Compound  Theory  n-type SBH [eV]
film of cobalt(0001) on carbon(111) (diamond structure)  ML-r2SCAN+rVV10 with HSE06 band edges  3.9
film of zirconium(0001) on hafnium silicate (100) (zircon structure)  ML-r2SCAN+rVV10 with HSE06 band edges  2.2
film of lead(001) on calcium fluoride (110) (fluorite structure)  ML-r2SCAN+rVV10 with HSE06 band edges  4.5
film of platinum(111) on carbon(110) (diamond structure)  ML-r2SCAN+rVV10 with HSE06 band edges  4.0
Ga(010) on PbWO4(101) (scheelite structure)  ML-r2SCAN+rVV10 with HSE06 band edges  1.8
Bi(0001) on LaPO4(001) (monazite structure)  ML-r2SCAN+rVV10 with HSE06 band edges  3.2
film of ruthenium(0001) on yttrium disilicate (110) (thortveitite structure)  ML-r2SCAN+rVV10 with HSE06 band edges  2.5
film of CuZn(110) on copper aluminum oxide (01−12) (delafossite structure)  ML-r2SCAN+rVV10 with HSE06 band edges  1.7
Bi(0001) on Ca-ended CaSnO3(010) (orthorhombic perovskite structure)  ML-r2SCAN+rVV10 with HSE06 band edges  1.4
film of Pt3Sn(111) on silicon carbide (10−10) (4H structure)  ML-r2SCAN+rVV10 with HSE06 band edges  1.9
film of titanium nitride (001) on hafnium oxide (001) (baddeleyite structure)  ML-r2SCAN+rVV10 with HSE06 band edges  1.2
Ir(111) on HfGeO4(112) (scheelite structure)  ML-r2SCAN+rVV10 with HSE06 band edges  3.1
Co(0001) on TeO2(101) (paratellurite structure)  ML-r2SCAN+rVV10 with HSE06 band edges  1.8
film of Pt3Sn(111) on hafnium oxide (100) (polar orthorhombic hafnia structure)  ML-r2SCAN+rVV10 with HSE06 band edges  2.3
film of titanium nitride (001) on hafnium germanate (001) (scheelite structure)  ML-r2SCAN+rVV10 with HSE06 band edges  1.3
film of chromium(110) on lithium tantalate (11−20) (lithium niobate structure)  ML-r2SCAN+rVV10 with HSE06 band edges  1.0